Approximate values from a learned model for known or invented materials:

PdAg4F7 in P1 (at a temperature of 300 K) was studied in ML-r2SCAN meta-GGA, where its lattice thermal conductivity without isotope scattering equals 0.62 W/mK. Y3KSiS7 in P63 (at a temperature of 300 K) was studied in ML-r2SCAN meta-GGA, where its lattice thermal conductivity without isotope scattering equals 1.74 W/mK. ErCsSb2Te5 in Pnma (temperature: 300) was studied in ML-r2SCAN meta-GGA, where its mean κ_lat at room temperature with no phonon–isotope scattering (r2SCAN phonon BTE) equals 0.49 W/mK. Within ML-r²SCAN+rVV10, V5Cs3O14 in P-1 (temperature: 300) is found to have a mean κ_lat at room temperature with no phonon–isotope scattering (r2SCAN phonon BTE) of 0.72 W/mK.